# A fitted model's guesses for real and hypothetical materials

amorphous Co63Hf37 oxide; ML-r²SCAN+rVV10 (remark: a learned potential made the glass); density 7.53 g/cm³